- orthorhombic ZnSiN₂(010) on cubic CaO(100), coincidence cell 2: ML-r2SCAN+rVV10 with HSE06 band edges valence offset (film less substrate) 0.8 eV
- cubic VFeSb(110) on rhombohedral RbLaS₂(0001): ML-r2SCAN+rVV10 with HSE06 band edges valence offset (film less substrate) -0.4 eV
- monoclinic SrBi₂O₄(100) on hexagonal BaTiSi₃O₉(0001): ML-r2SCAN+rVV10 with HSE06 band edges valence offset (film less substrate) 1.1 eV
- I-42m NiSi3P4(102) on P-4m2 AlInAs2(112) [zincblende (110)]: ML-r2SCAN+rVV10 with HSE06 band edges valence offset (film less substrate) 0.5 eV
- rhombohedral Ge₄As₂Te₇(0001) on hexagonal InGaO₃(11-20): ML-r2SCAN+rVV10 with HSE06 band edges valence offset (film less substrate) 2.1 eV
- cubic ZnTe(110) on tetragonal CuGaS₂(101): ML-r2SCAN+rVV10 with HSE06 band edges valence offset (film less substrate) 0.3 eV
- I4/mmm Ba2ZnN2(110) on P63/mmc InGaO3(0001): ML-r2SCAN+rVV10 with HSE06 band edges valence offset (film less substrate) 3.2 eV
- trigonal SrSb₂O₆(11-20) on orthorhombic ScAlN₂(010) [wurtzite (10-10)]: ML-r2SCAN+rVV10 with HSE06 band edges valence offset (film less substrate) -2.3 eV
- monoclinic V₂O₅(001) on monoclinic MgV₂O₆(001): ML-r2SCAN+rVV10 with HSE06 band edges valence offset (film less substrate) -1.5 eV
- Cmc21 Ge2ON2(010) on I4/m XeIF7(110), fit 2: ML-r2SCAN+rVV10 with HSE06 band edges valence offset (film less substrate) 1.3 eV
- cubic MgO(100) on monoclinic Cu₂SnS₃(010), coincidence cell 2: ML-r2SCAN+rVV10 with HSE06 band edges valence offset (film less substrate) -1.6 eV
- rhombohedral RbLaSe₂(10-14) on cubic AlSb(100): ML-r2SCAN+rVV10 with HSE06 band edges valence offset (film less substrate) -1.7 eV